Neural-network predictions for possibly hypothetical materials (not simulated directly)

[ML-DFT (r2SCAN)] LaAsP4 (P21/m), (001) surface: surface energy γ = 0.60 J/m^2
[ML-DFT (r2SCAN)] Pa2Al5VAg6 (R3m), (01-18) surface plane: surface energy γ = 1.31 J/m^2